crystal, theory, remark, estimated optical gap E_opt from Tauc extrapolation [eV]
amorphous Ta0.86In0.14O2.36, ML-r2SCAN with HSE06's shift, a learned potential made the glass; this method failed a lab check, 4.62
amorphous Ti46Sb12Cu8Te34, ML-r2SCAN with HSE06's shift, a learned potential made the glass; this method failed a lab check, 1.81
"amorphous Ta2O5-Al2O3-La2O3-In2O3 (36 mol% Al2O3, 22 mol% La2O3 and 5 mol% In2O3, balance Ta2O5)", ML-r2SCAN with HSE06's shift, a learned potential made the glass; this method failed a lab check, 5.06
amorphous Hf0.94Al0.06OxNy (N/(N+O) = 0.15), ML-r2SCAN with HSE06's shift, a learned potential made the glass; this method failed a lab check, 4.16